| Compound | Space group | Case | Functional | Remark | Result |
|---|---|---|---|---|---|
| ZnSr₃O₄ | Cm, monoclinic | Oᵢ center, in the growth environment that most promotes this defect | ML-r2SCAN with HSE06 band edges | further charges may be stable | formation energy with Fermi level in mid gap 1.05 eV |
| Cu₂RuCa₃ | I4₁/amd, tetragonal | - | ML-r2SCAN meta-GGA | - | estimated band gap 0.00 eV |
| Rb₆SbO₅Cl | F4̄3m, cubic | - | ML-r2SCAN+rVV10 | - | hole mass 16.2 m_e |
| Co3Mg on amorphous ZrO2 | - | - | ML-r2SCAN meta-GGA | a learned potential made the glass | unrelaxed work of separation 2.16 J/m² |